Estimates, from a fitted model

# ML-estimated band gap [electron volts]; ML-estimated enthalpy of formation [eV/atom]
Tb0.05Lu0.95Al15O24 (C2) is 7.74 -3.50
Tl2Sn0.99Si0.01As2S6 is 1.69 -0.35
Mn2.7Co0.3N2 is 1.17 -0.44
Cs2GeSe3 is 2.35 -1.07
Cu2ZnSn0.35Ge0.65S4 is 1.88 -0.57
Zn2InAgSe4 (I-42m) is 1.42 -0.64
TlFeP2O7 (P21/c) is 2.32 -2.16
CsH2(BrO3)3 is 5.23 -0.45
NaSc(TeO3)2 is 4.21 -2.00
Ga4SiC4 is 2.01 0.07
Na8Ce2I18O53 is 2.66 -0.88
Sn0.985B0.015Se2 (P-3m1) is 1.14 -0.41
GeBi2Sb4Te7Se3 is 0.35 -0.20
RhBr3 is 1.50 -0.59
Be0.04GeTe0.96 is 0.69 -0.21
Cd0.77Zn0.23Te is 1.61 -0.52